ML estimates for materials that may not exist:

Calculations on trigonal Al₂Mn₂NiRh [P3] with ML-r²SCAN yield a bulk modulus of 138 GPa.